Surrogate-model predictions

orthorhombic Ir3Si4(100)/cubic Co2MnGa(100) junction / ML-r²SCAN+rVV10 / work of separation 4.44 J/m²
cubic TiIr3(110)/hexagonal CuScO2(11-20) junction / ML-r²SCAN+rVV10 (remark: this method failed a lab check: work of separation) / work of separation 2.17 J/m²
hexagonal MnAs(10-10)/monoclinic Ni3Sn4(20-1) junction / ML-r²SCAN+rVV10 / work of separation 1.66 J/m²
CrSi2-type TaGe2(0001)/TiSi2(001) (Cmcm) junction / ML-r²SCAN+rVV10 / work of separation 2.91 J/m²
Fm-3m ZrB12(111) on P63/mmc ZrNi3(0001) / ML-r²SCAN+rVV10 / work of separation 5.49 J/m²
tetragonal Nb4N5(001)/cubic ErSb(100) junction / ML-r²SCAN+rVV10 / work of separation 1.45 J/m²
cubic antiperovskite Sr3BiN(110)/α-GaF3(01-12) junction / ML-r²SCAN+rVV10 / work of separation 1.08 J/m²
Pb(111) on PbWO4(101) / ML-r²SCAN+rVV10 (remark: this method failed a lab check: a work of adhesion's change between two substrates) / work of separation 0.39 J/m²
delafossite PtCoO2(01-12)/tetragonal Sn(101) junction / ML-r²SCAN+rVV10 / work of separation 1.67 J/m²
Cr(110) on GaN(11−20) / ML-r²SCAN+rVV10 (remark: this method failed its lab check) / work of separation 2.93 J/m²
Ce(001) on Ti2N(101) (anti-rutile structure) / ML-r²SCAN+rVV10 (remark: this method has passed no lab check, and failed one on pairs that react) / work of separation 2.8 J/m²
La(111) on Na2O(111) / ML-r²SCAN+rVV10 (remark: this method failed a lab check: a work of adhesion's change between two substrates) / work of separation 0.85 J/m²
SiO2(100) (P4_32_12)/orthorhombic TlAgTe(001) junction / ML-r²SCAN+rVV10 / work of separation 1.93 J/m²
B2 PrCd(110)/α-SrTa2O6(001) junction / ML-r²SCAN+rVV10 (remark: this method failed a lab check: work of separation) / work of separation 1.43 J/m²
cubic Ti2C(111)/orthorhombic CaTi2O4(010) junction / ML-r²SCAN+rVV10 / work of separation 4.31 J/m²
cubic PbTe(100)/cubic Rb3AuO(110) junction / ML-r²SCAN+rVV10 / work of separation 0.49 J/m²
Cu3Au-type HfIr3(100)/tetragonal InGaP2(112) [zincblende (110)] junction / ML-r²SCAN+rVV10 (remark: this method failed a lab check: work of separation) / work of separation 3.94 J/m²
Fm-3m Co2FeAl(111) on I4/m Ga2Te5(100) / ML-r²SCAN+rVV10 (remark: this method failed a lab check: work of separation) / work of separation 2.29 J/m²
A15 W(100)/cubic SrSe(100) junction / ML-r²SCAN+rVV10 (remark: this method failed a lab check: work of separation) / work of separation 1.28 J/m²
cubic CsPbCl3(100)/cubic MgS(100) junction / ML-r²SCAN+rVV10 / work of separation 0.4 J/m²
orthorhombic Ba2ZnAs2(010)/orthorhombic InOF(011) junction / ML-r²SCAN+rVV10 / work of separation 1.49 J/m²
tetragonal CuInSe2(101)/orthorhombic AlO2H(100) junction / ML-r²SCAN+rVV10 / work of separation 0.24 J/m²
Im-3m Ta(110) on P6/mmm ScB2(0001) / ML-r²SCAN+rVV10 / work of separation 7.8 J/m²
P6/mmm YbSi2(10-11) on Pm-3m NiAl(111) / ML-r²SCAN+rVV10 / work of separation 3.05 J/m²
cubic TmAu(100)/TiSi2(001) (Fddd) junction / ML-r²SCAN+rVV10 / work of separation 2.91 J/m²
cubic TbHg(100)/rhombohedral RbNdO2(0001) junction / ML-r²SCAN+rVV10 (remark: this method failed a lab check: work of separation) / work of separation 0.37 J/m²
Pnma Co2Si(001) on P63/mmc Mg(10-11) / ML-r²SCAN+rVV10 / work of separation 2.63 J/m²
P2/c InNbO4(110) on Ia-3 Dy2O3(110) / ML-r²SCAN+rVV10 / work of separation 2.81 J/m²
Al3Sc(111) on ZrN(110) / ML-r²SCAN+rVV10 (remark: this method has passed no lab check, and failed one on pairs that react) / work of separation 2.97 J/m²
Mg(0001) on PbWO4(001) / ML-r²SCAN+rVV10 (remark: this method failed a lab check: a work of adhesion's change between two substrates) / work of separation 0.77 J/m²
B2 LiTl(110)/orthorhombic FeAl3Si2(001) junction / ML-r²SCAN+rVV10 / work of separation 1.62 J/m²
orthorhombic V3B4(001)/hexagonal CdS(10-10) junction / ML-r²SCAN+rVV10 (remark: this method failed a lab check: work of separation) / work of separation 1.91 J/m²